Machine-learning estimates, not calculations

ML-predicted HSE06 hybrid DFT run on Si, defect pair of a substitutional S atom and vanadium at an interstitial site finished: complex binding energy (S_Si[+] + vanadium_i[+] ⇌ (S_Si-vanadium_i)[2+], positive = bound) = 0.74 eV
ML-HSE06 run on bixbyite In2O3 in Ia-3, Sr on In's site next to a vacancy of In finished: binding energy when E_F lies at the host's own trapped hole's level = 1.28 eV
ML-HSE06 run on rock-salt MgO, As occupying one Mg site paired with a single S atom replacing O at nearest-neighbour distance finished: binding energy when E_F lies at mid-gap = 0.9 eV
estimated HSE06 run on zircon, ZrSiO4, nearest-neighbour pair of the In_Zr substitutional defect and the F-on-O substitution finished: binding energy (Fermi level at mid-gap) = 0.65 eV
ML-predicted HSE06 run on rutile SnO2 in P42/mnm, N on O's site next to N on O's site finished: binding energy of the complex formed via N_O(-1) + N_O(0) → N_O–N_O(-1) = 0.2 eV
ML-predicted HSE06 run on 2H-MoS2, Ga on Mo's site next to Nb on Mo's site finished: binding energy (attraction positive) for Ga_Mo(0) + Nb_Mo(-1) → Ga_Mo–Nb_Mo(-1) = 0.06 eV
estimated HSE06 run on α-Al2O3, single O vacancy adjacent to the Li-on-Al substitution finished: energy released by the reaction Li_Al(-1) + v_O(+2) → Li_Al–v_O(+1) = 1.91 eV
ML-predicted HSE06 run on zinc-blende GaP in F-43m, one Li atom in place of a host Ga atom and a vacancy left by a missing P atom side by side finished: binding energy at E_F = mid-gap = 1.67 eV
surrogate HSE06 run on β-Ga2O3, substitutional Hf on the Ga site as a nearest neighbour of Fe substituting for Ga finished: binding energy with pair and constituents neutral = 1 eV
ML-HSE06 run on hexagonal La2O3, substitutional tin on the lanthanum sublattice next to a hydrogen atom at an interstitial site finished: charge-neutral pair binding energy = 3.42 eV
surrogate HSE06 run on SiGe, ordered as zinc blende (the real alloy is random), Sc at a site normally held by Si adjacent to O at an interstitial site finished: binding energy (positive if they attract) (between neutral defects) = 0.35 eV
ML-HSE06 run on wurtzite AlN, Fe on Al's site next to Ga on Al's site finished: energy gain upon Fe_Al(0) + Ga_Al(0) → Fe_Al–Ga_Al(0) = -0.02 eV